# A fitted model's guesses for materials that may not exist

α-FeH$_{2}$/Si (110) contact, with Sc segregated at the interface; ML-r²SCAN with HSE06 band edges (remark: this method failed a lab check); E$_{F}$ − E$_{v}$ at the interface: 0.86 eV
V3Ir on Si(001); ML-r²SCAN with HSE06 band edges (remark: this method failed a lab check); E$_{F}$ − E$_{v}$ at the interface: 0.54 eV
WC/Si (110) contact, with Li segregated at the interface; ML-r²SCAN with HSE06 band edges (remark: this method failed a lab check); E$_{F}$ − E$_{v}$ at the interface: 0.80 eV
InP$_{3}$/SiGe (001) contact; ML-r²SCAN with HSE06 band edges (remark: this method failed a lab check); E$_{F}$ − E$_{v}$ at the interface: 0.52 eV
NiZn/Ge (001) contact; ML-r²SCAN with HSE06 band edges (remark: this method failed a lab check); E$_{F}$ − E$_{v}$ at the interface: 0.11 eV
ScRh on CdTe(001); ML-r²SCAN with HSE06 band edges (remark: this method failed a lab check); E$_{F}$ − E$_{v}$ at the interface: 1.03 eV
Ni3Ge on Ga2AsP(001); ML-r²SCAN with HSE06 band edges (remark: this method failed a lab check); E$_{F}$ − E$_{v}$ at the interface: 0.73 eV
V/β-Ga$_{2}$O$_{3}$ (001) contact; ML-r²SCAN with HSE06 band edges (remark: this method failed a lab check); E$_{F}$ − E$_{v}$ at the interface: 4.27 eV
ScCu$_{2}$Ga/AlGaN$_{2}$ (0001) contact; ML-r²SCAN with HSE06 band edges (remark: this method failed a lab check); E$_{F}$ − E$_{v}$ at the interface: 2.64 eV
Ni$_{3}$Si/AlGaN$_{2}$ (0001) contact; ML-r²SCAN with HSE06 band edges (remark: this method failed a lab check); E$_{F}$ − E$_{v}$ at the interface: 2.08 eV
AgZn/3C-SiC (001) contact; ML-r²SCAN with HSE06 band edges (remark: this method failed a lab check); E$_{F}$ − E$_{v}$ at the interface: 1.71 eV
V3Ir on β-Ga2O3(100); ML-r²SCAN with HSE06 band edges (remark: this method failed a lab check); E$_{F}$ − E$_{v}$ at the interface: 4.00 eV
VH2 on CdZnTe2(001); ML-r²SCAN with HSE06 band edges (remark: this method failed a lab check); E$_{F}$ − E$_{v}$ at the interface: 0.82 eV
TaPt2 on SiGe(001); ML-r²SCAN with HSE06 band edges (remark: this method failed a lab check); E$_{F}$ − E$_{v}$ at the interface: 0.27 eV
ScGa/InP (001) contact; ML-r²SCAN with HSE06 band edges (remark: this method failed a lab check); E$_{F}$ − E$_{v}$ at the interface: 1.19 eV
In/β-Ga$_{2}$O$_{3}$ (001) contact; ML-r²SCAN with HSE06 band edges (remark: this method failed a lab check); E$_{F}$ − E$_{v}$ at the interface: 3.50 eV
PdGa/AlGaN$_{2}$ (0001) contact; ML-r²SCAN with HSE06 band edges (remark: this method failed a lab check); E$_{F}$ − E$_{v}$ at the interface: 2.31 eV
Cu$_{2}$Sb/AlN (000-1) contact; ML-r²SCAN with HSE06 band edges (remark: this method failed a lab check); E$_{F}$ − E$_{v}$ at the interface: 2.17 eV
Mg$_{2}$Y/Si (110) contact; ML-r²SCAN with HSE06 band edges (remark: this method failed a lab check); E$_{F}$ − E$_{v}$ at the interface: 0.75 eV
Ti3Ga on c-BN(110); ML-r²SCAN with HSE06 band edges (remark: this method failed a lab check); E$_{F}$ − E$_{v}$ at the interface: 2.55 eV
VPt$_{2}$/SiGe (001) contact; ML-r²SCAN with HSE06 band edges (remark: this method failed a lab check); E$_{F}$ − E$_{v}$ at the interface: 0.20 eV
Hf$_{4}$CuSi$_{4}$/GaSb (110) contact; ML-r²SCAN with HSE06 band edges (remark: this method failed a lab check); E$_{F}$ − E$_{v}$ at the interface: 0.26 eV
ScGe on Si(111), with segregated Pd; ML-r²SCAN with HSE06 band edges (remark: this method failed a lab check); E$_{F}$ − E$_{v}$ at the interface: 0.69 eV
Ni2B on Si(001), with segregated Se; ML-r²SCAN with HSE06 band edges (remark: this method failed a lab check); E$_{F}$ − E$_{v}$ at the interface: 0.74 eV
Sc/c-BN (001) contact; ML-r²SCAN with HSE06 band edges (remark: this method failed a lab check); E$_{F}$ − E$_{v}$ at the interface: 2.55 eV
BaSi6 on CdZnTe2(001); ML-r²SCAN with HSE06 band edges (remark: this method failed a lab check); E$_{F}$ − E$_{v}$ at the interface: 1.27 eV
Sn/GaN (0001) contact; ML-r²SCAN with HSE06 band edges (remark: this method failed a lab check); E$_{F}$ − E$_{v}$ at the interface: 2.35 eV
V$_{3}$Ge/Si (111) contact; ML-r²SCAN with HSE06 band edges (remark: this method failed a lab check); E$_{F}$ − E$_{v}$ at the interface: 0.70 eV
Mo/AlGaN$_{2}$ (000-1) contact; ML-r²SCAN with HSE06 band edges (remark: this method failed a lab check); E$_{F}$ − E$_{v}$ at the interface: 2.37 eV
TiS/H-terminated diamond (111) contact; ML-r²SCAN with HSE06 band edges (remark: this method failed a lab check); E$_{F}$ − E$_{v}$ at the interface: 0.56 eV
Nb$_{3}$Au$_{2}$/O-terminated diamond (110) contact; ML-r²SCAN with HSE06 band edges (remark: this method failed a lab check); E$_{F}$ − E$_{v}$ at the interface: 2.07 eV
Ni$_{5}$Ga$_{3}$/α-Ga$_{2}$O$_{3}$ (0001) contact; ML-r²SCAN with HSE06 band edges (remark: this method failed a lab check); E$_{F}$ − E$_{v}$ at the interface: 3.41 eV